formula	space group	case	functional	E$_{f}$ [eV]
InAg$_{2}$Te$_{3}$	C2/m	neutral Ag vacancy defect (VAg), at the Ag-rich extreme	ML-r2SCAN+rVV10	0.65